Rough figures, taken from calculations and perturbed at random

{"compound": "monoclinic hafnia", "system": "fluorine substituting for oxygen adjacent to an oxygen vacancy (FO–VO)", "method": "approximate DFT-HSE06", "binding energy (positive if they attract) (F_O(+1) + v_O(-1) → F_O–v_O(0)) [eV]": 0.97}